Rough figures, taken from calculations and perturbed at random

approximate hybrid DFT (HSE06) predicts that Cd replacing Ga paired with Mg replacing Ga (Cd_Ga–Mg_Ga) in GaP has an ε(-1/0) − Ev of -0.18 eV.

approximate DFT (r2SCAN) predicts that interstitial Al diffusion in BN (P6_3/mmc, hexagonal) (hexagonal, +3 charge state) has a migration energy in the (0 0 1) plane of 0.42 eV.

approximate hybrid DFT (HSE06) gives Sr on Hf's site next to Ti on Hf's site in HfO2 (Pca21) (remark: the host may rearrange around Sr_Hf–Ti_Hf(0)) an Ec − ε(-2/0) of 4.48 eV.

approximate hybrid DFT (HSE06) predicts that Zn replacing Al paired with a vacant N site (Zn_Al–Va_N) in AlN has an ε(+1/+2) − Ev of 1.13 eV.

approximate hybrid DFT (HSE06) predicts that Ga on Zn's site next to interstitial H in wurtzite ZnO (P63mc) has a pair binding energy for Ga_Zn (q = +1) + H_i (q = +1) -> (Ga_Zn–H_i) (q = +2) (positive if bound) of -0.82 eV.

approximate hybrid DFT (HSE06) gives Mg replacing Ga paired with Si replacing As (Mg_Ga–Si_As) in GaAs an Ec − ε(-1/0) of 0.84 eV.

approximate hybrid DFT (HSE06) predicts that N replacing O (N_O) in MgO has an ε(0/+1) − Ev of 1.33 eV.

approximate hybrid DFT (HSE06) predicts that As on a lattice site paired with S on a lattice site (As_C–S_C) in diamond (C) (remark: As_C–S_C(+1) has rearranged away from the named sites; the host may rearrange around As_C–S_C(+1)) has a pair binding energy for As_C (q = +1) + S_C (q = 0) -> (As_C–S_C) (q = +1) (positive if bound) of 0.4 eV.